These calculated values have been blurred a little, so none is exact.

The n-SBH change obtained with approximate r2SCAN (VASP, relaxed, spin orbit: False) for the In dopant occupying Si site 1 in plane 1 of an amorphous Ti₀.₅₀Si₀.₅₀ contact to Si (2 Ti and 3 Si nearest neighbors, sample 15) is about -0.04 eV.
The predicted n-SBH change for P for Si in plane 2 (site 2, with 1 Ti and 4 Si as neighbours) at a contact of amorphous Ti0.50Si0.50 on Si, sample 26, using approximate HSE06 with spin–orbit coupling, is -0.3 eV.
When a-Ni₀.₅₀Si₀.₅₀/Si interface model 3 with B_Si in plane 1 (site 1, 4 Si in the first shell) is treated with approximate r2SCAN (Ansatz, unrelaxed, k points: 2), the n-SBH change is 0.13 eV.
The entry for wide sample 3 of the a-Ti₀.₅₀(Si,Ge)0.50/Si₀.₅Ge₀.₅ contact stack with B in place of Ge in the film (site 3, coordination shell of 4 Ti and 3 Si) records the approximate r2SCAN (VASP, relaxed, force limit: 0.01) n-SBH change as about -0.1 eV.
Result for a-Ti₀.₃₃Si₀.₆₇/Si interface model 4 with In_Si in plane 2 (site 2, 4 Si in the first shell), approximate r2SCAN (Ansatz, on VASP's structure) level, n-SBH change: 0.23 eV.
According to approximate HSE06 (Ansatz, unrelaxed), the n-SBH change for P for Ge in the film (site 3, with 4 Ti and 2 Si as neighbours) at a contact of amorphous Ti0.33(Si,Ge)0.67 on Si0.5Ge0.5, sample 3 equals about -0.23 eV.
Approximate r2SCAN (Ansatz, on VASP's structure, spin orbit: False) predicts the n-SBH change for Sn for Si in plane 1 (site 2, with 1 Ti, 2 Ge and 2 Si as neighbours) at a contact of amorphous Ti0.50(Si,Ge)0.50 on Si0.5Ge0.5, sample 9 to be -0.1 eV.
Modelling an amorphous Ti₀.₅₀(Si,Ge)0.50 contact on Si₀.₅Ge₀.₅ (sample 17) with As next to 3 Ti, 2 Ge and 2 Si atoms at void site 3 of the film with approximate r2SCAN (VASP, relaxed, force limit: 0.01), one finds that the n-SBH change is about 0.13 eV.
Approximate HSE06 with spin–orbit coupling puts the n-SBH change for B for Si in the film (site 8, with 7 Ti and 1 Si as neighbours) at a contact of amorphous Ti0.50Si0.50 on Si, sample 1 at about 0.1 eV.
If approximate r2SCAN (VASP, relaxed) is used for an amorphous Ti₀.₅₀Si₀.₅₀ contact on Si (sample 8) with Se in place of the Si atom at site 7 in the film (adjacent to 6 Ti and 2 Si), the resulting n-SBH change is 0.00 eV.
We consider Se for Si in plane 3 (site 2, with 1 Ge and 3 Si as neighbours) at a contact of amorphous Ti0.33(Si,Ge)0.67 on Si0.5Ge0.5, sample 4, for which the approximate HSE06 with spin–orbit coupling n-SBH change is -0.3 eV.
Within approximate r2SCAN (VASP, relaxed, cutoff ev: 450), the n-SBH change for B for Si in plane 5 (site 2, with 4 Si as neighbours) at a contact of amorphous Ti0.50Si0.50 on Si, sample 1 comes to about 0.86 eV.
Turning to an amorphous Ti₀.₅₀Ge₀.₅₀ contact on Ge (sample 1) with B in place of the Ge atom at site 4 in the film (adjacent to 6 Ti and 2 Ge), the approximate r2SCAN (VASP, relaxed) n-SBH change amounts to 0.0 eV.
For substitutional As at the Ge site with 4 Ti and 2 Si neighbours (site 3) in the amorphous layer of the a-Ti₀.₃₃(Si,Ge)0.67/Si₀.₅Ge₀.₅ contact (sample 3), we find the approximate HSE06 (Ansatz, unrelaxed) n-SBH change to be about -0.03 eV.
Using approximate r2SCAN (VASP, relaxed, spin orbit: False), we find that the n-SBH change for a-Mo₀.₃₃Si₀.₆₇/Si interface model 4 with In_Si in plane 5 (site 1, 4 Si in the first shell) is about 0.5 eV.
Applied to a-Ni₀.₅₀Si₀.₅₀/Si interface model 4 with Sn_Si in plane 2 (site 1, 4 Si in the first shell), approximate HSE06 with spin–orbit coupling gives the n-SBH change as -0.02 eV.
